Machine-learning estimates for materials that may not exist (not calculations).

triclinic Be2AlB3Te8 [P-1, No. 2] was studied in ML-r2SCAN+rVV10, where its compression modulus equals 42.6 GPa.

Within ML-r2SCAN+rVV10 with HSE06 band edges, a hexagonal zinc sulfide (10-10) [4H polytype]/cubic lithium chloride (100) junction is found to have a barrier height for holes going from ZnS to LiCl of 1.88 eV.

a tetragonal Ba2IrGaN(101) slab [P4/mmm, No. 123] was studied in ML-DFT (r2SCAN), where its work function equals 2.29 eV.

Within ML-DFT (r2SCAN), hexagonal Sc3Ir3Ge2B [P-62m, No. 189] is found to have an estimated energy gap of 0.00 eV.

Within ML-r2SCAN+rVV10, glassy 48SiO2·29TiO2·23CaO (remark: a learned potential made the glass) is found to have an energy of formation from the elements of -3.18 eV per atom.

Within ML-DFT (r2SCAN), dilute-limit Ru incorporation in bcc Mo is found to have a dissolution energy from the elemental solute of 0.60 eV.

In0.25Al0.125Ga0.625As/In0.375Al0.625As0.6875P0.3125 on InP(001) was studied in ML-HSE06 + spin-orbit coupling (remark: this method failed a lab check), where its barrier height for electrons going from In0.25Al0.125Ga0.625As to In0.375Al0.625As0.6875P0.3125 equals 0.58 eV.

Within ML-DFT (r2SCAN), one vanadium and one chromium atom with their lattice sites swapped in monoclinic Li2CrVSe4 [P2/m, No. 10] (charge: 0) is found to have a defect formation energy E_form of a closely spaced antisite pair of 0.26 eV.

the face-centered cubic palladium(100)/cubic indium arsenide (110) interface was studied in ML-r2SCAN+rVV10 (remark: this method failed a lab check), where its W_sep equals 2.71 J/m2.

The (103) surface of Mn4NiIr [P4/mmm] was studied in an ML model of the study of adsorption in HSE06 (starting from r2SCAN's structures), where its adsorption energy E_ads of CO calculated with the HSE06 hybrid functional equals -1.90 eV.

Within ML-r2SCAN+rVV10, BiCdScSe4 [P2/m] is found to have a compression modulus of 50.9 GPa.

Within ML-r2SCAN+rVV10 with HSE06 band edges, the point defect As_Se in monoclinic In6Se7 [P21/m, No. 11] (in the growth environment that most promotes this defect) (remark: further charges may be stable) is found to have an energy of defect formation with the Fermi level at the gap centre of 0.40 eV.